tetragonal TlBaO₃ (space group I4/mcm, #140) was studied in ML-DFT (r2SCAN), where its compression modulus equals 100 GPa. tetragonal Co₆Ni₂B (space group P4/mmm, #123) was studied in ML-DFT (r2SCAN), where its compression modulus equals 208 GPa.